ML-r2SCAN+rVV10 with HSE06 band edges gives a S antisite on the Hf site in Hf₄TlCu₇S₁₂ (space group Pmc2₁, No. 26) (remark: further charges may be stable) a (+1/0) CTL above the VBM of 0.3 eV.

ML-HSE gives Al on Be's site in BeCl2 (space group Ibam) (remark: further charges may be stable) a (+1/0) CTL above the VBM of 5.0 eV.

ML-r2SCAN with HSE06 band edges predicts that Ti on Sr's site in Sr3Ti2Ge(BO3)6 (space group P-1) (remark: further charges may be stable) has a (+1/0) CTL above the VBM of 4.0 eV.

ML-HSE predicts that O at the N position in C₉H₅N₃ (space group P2₁/c, No. 14) (remark: further charges may be stable) has a (+1/0) CTL above the VBM of 1.2 eV.

ML-DD-RSH-CAM predicts that C vacancy in N4C3 (space group R-3m) (remark: further charges may be stable) has a (+1/0) CTL above the VBM of 2.0 eV.

ML-r2SCAN with HSE06 band edges predicts that Al at the Zn position in wurtzite-derived Zn₃WN₄ (remark: further charges may be stable) has a (+1/0) CTL above the VBM of 3.4 eV.

ML-r2SCAN with HSE06 band edges predicts that Pt at the Si position in Cu₂MgSiSe₂S₂ (space group Fmm2, No. 42) (remark: further charges may be stable) has a (+1/0) CTL above the VBM of 0.5 eV.

ML-r2SCAN with HSE06 band edges gives Al on Zn's site in BaSrZn2O2Se2 (space group P3m1) (remark: further charges may be stable) a (+1/0) CTL above the VBM of 3.1 eV.

ML-HSE gives interstitial Li in Ga2O3 (space group R-3c) (remark: further charges may be stable) a (+1/0) CTL above the VBM of 4.6 eV.

ML-HSE gives Al at the Si position in Ca₂SiO₄ (space group P2₁/c, No. 14) (remark: further charges may be stable) a (+1/0) CTL above the VBM of 0.5 eV.

ML-DD-RSH-CAM predicts that La on Hg's site in CuHg2AlSe4 (space group I-4) (remark: further charges may be stable) has a (+1/0) CTL above the VBM of 1.3 eV.

ML-HSE gives a Mg vacancy defect in Ba₂MgUSe₆ (space group P2₁/c, No. 14) (remark: further charges may be stable) a (+1/0) CTL above the VBM of 0.4 eV.